Machine-learning estimates, not calculations

According to ML-DFT-r2SCAN, Na migration by the vacancy mechanism in TiN (space group Fm-3m) (rock-salt, on N's site, paired with a vacancy of N) has a migration barrier of 3.7 eV.
At the ML-DFT-r2SCAN level, diffusion of the Cd<sub>C</sub>-V<sub>C</sub> complex in 4H-silicon carbide (charge state -4) shows a migration barrier of 4.1 eV.